Surrogate-model predictions

formula, symmetry, system, method, remark, +1/0 thermodynamic level (from VBM) [eV]
monoclinic HfO2, P21/c, first-neighbour pair formed by Mg at a site normally held by Hf and Mn occupying one Hf site, estimated HSE06, shallow levels aren't counted, 0.96